Estimated by a model fitted to DFT

ML-r2SCAN+rVV10 run on Fd-3m HfMo2(100) on Fm-3m Al(111) finished: interface separation energy = 4.28 J/m2
ML-r2SCAN+rVV10 run on NbB(001) grown on TaRu(101) finished: interface separation energy = 4.6 J/m2
ML-r2SCAN+rVV10 run on P4/nmm AgLaOS(102) on Pnma Sb2Se3(100) finished: interface separation energy = 0.62 J/m2
ML-r2SCAN+rVV10 run on Zr(10-11) grown on WC(11-20) finished: interface separation energy = 4.79 J/m2
ML-r2SCAN+rVV10 run on P6/mmm YGa2(0001) on I4/mcm Ta2Si(112) finished: interface separation energy = 3.04 J/m2
ML-r2SCAN+rVV10 run on I4/mmm NbPd3(001) on Pm-3m Mg3NF3(100) (remark: this method failed a lab check: work of separation) finished: interface separation energy = 1.84 J/m2
ML-r2SCAN+rVV10 run on In(101)/WSi-terminated W5Si3(110) (W5Si3 type) stack (remark: this method has passed no lab check, and failed one on pairs that react) finished: work of interfacial separation per unit area = 2.55 J/m2
ML-r2SCAN+rVV10 run on Ti3AlN(110) grown on CoGa(110) finished: interface separation energy = 4.19 J/m2
ML-r2SCAN+rVV10 run on YH2(111) grown on BaMg2As2(0001) (remark: this method failed a lab check: work of separation) finished: interface separation energy = 0.8 J/m2
ML-r2SCAN+rVV10 run on TiSi2(010) (Cmcm) grown on SrHfO3(010) (remark: this method failed a lab check: work of separation) finished: interface separation energy = 1.65 J/m2
ML-r2SCAN+rVV10 run on ZrB2(10-11) grown on TiRu(110) finished: interface separation energy = 4.8 J/m2
ML-r2SCAN+rVV10 run on TiAl(110) grown on Sn(100) finished: interface separation energy = 2.16 J/m2
ML-r2SCAN+rVV10 run on R-3m Y2C(0001) on Pnnm RuAs2(010) (remark: this method failed a lab check: work of separation) finished: interface separation energy = 2.79 J/m2
ML-r2SCAN+rVV10 run on Fm-3m TiC(100) on Im-3m Na(110) finished: interface separation energy = 1.04 J/m2
ML-r2SCAN+rVV10 run on ZrMo2(100) grown on SiO2(001) (I-42d) (remark: this method failed a lab check: work of separation) finished: interface separation energy = 2.9 J/m2
ML-r2SCAN+rVV10 run on Nb3Au(110) grown on InTe(100) finished: interface separation energy = 2.37 J/m2
ML-r2SCAN+rVV10 run on Pnma MgB4(100) on I41/a CaZnF4(112) finished: interface separation energy = 1.03 J/m2
ML-r2SCAN+rVV10 run on W5Si3(101) grown on SrCaSn(100) (remark: this method failed a lab check: work of separation) finished: interface separation energy = 1.96 J/m2
ML-r2SCAN+rVV10 run on Fd-3m ZnGa2O4(111) on Pnna BiNbO4(010) finished: interface separation energy = 2.47 J/m2
ML-r2SCAN+rVV10 run on CuFeO2(01-12) grown on BaZrO3(100) finished: interface separation energy = 1.57 J/m2
ML-r2SCAN+rVV10 run on SrZnO2(001) grown on Al4C3(0001) finished: interface separation energy = 1.83 J/m2
ML-r2SCAN+rVV10 run on Ge2As2Te5(0001) grown on MgH2(110) finished: interface separation energy = 0.21 J/m2
ML-r2SCAN+rVV10 run on Al(110) grown on CoSi2(111) finished: interface separation energy = 2.13 J/m2
ML-r2SCAN+rVV10 run on PtSi(100) grown on SrSiO3(100) (remark: this method failed a lab check: work of separation) finished: interface separation energy = 1.26 J/m2
ML-r2SCAN+rVV10 run on Ag2F(10-10) grown on SrCO3(001) (remark: this method failed a lab check: work of separation) finished: interface separation energy = 0.97 J/m2
ML-r2SCAN+rVV10 run on TaNi2(110) grown on WB(001) finished: interface separation energy = 5.33 J/m2
ML-r2SCAN+rVV10 run on NbSi2(10-11) grown on LaH2(111) finished: interface separation energy = 2.16 J/m2
ML-r2SCAN+rVV10 run on Y3Ge5(010) grown on t-ZrO2(001) (remark: this method failed a lab check: work of separation) finished: interface separation energy = 1.12 J/m2
ML-r2SCAN+rVV10 run on P6/mmm ZrB2(11-20) on Pnma PdGe(101) finished: interface separation energy = 3.2 J/m2
ML-r2SCAN+rVV10 run on Nb(110)/MgB-terminated MgB2(10−14) (aluminium diboride type) stack (remark: this method has passed no lab check, and failed one on pairs that react) finished: work of interfacial separation per unit area = 3.2 J/m2
ML-r2SCAN+rVV10 run on AuZn(110) grown on TiO2(101) (I4_1/amd) (remark: this method failed a lab check: work of separation) finished: interface separation energy = 0.8 J/m2
ML-r2SCAN+rVV10 run on Fe(110) grown on Cr2AlC(10-10) finished: interface separation energy = 3.09 J/m2